Properties predicted by machine learning for materials that may not exist (not calculations)

Crystal	Symmetry	Functional	Phonon-limited resistivity at 300 K [μΩ cm]
Ga₂Rh	P222, no. 16	ML-PBEsol + spin-orbit coupling	41.8
VMg₂Ca₆Ba₃O₃	P3̄m1, no. 164	ML-PBEsol	74
HfAu3	Pmmn	ML-PBEsol + spin-orbit coupling	22.6
Pd₈Ca₃B₆	Fmmm, no. 69	ML-r2SCAN	47
Au₁₁CaSi	C2/m, no. 12	ML-r2SCAN	21.1
In₅Pd₃Y₂	Cmc2₁, no. 36	ML-r2SCAN	50
Zr2CRu	R-3m	ML-r2SCAN	22.1
SrAl8Ni3Pt	I4mm	ML-r2SCAN	12.7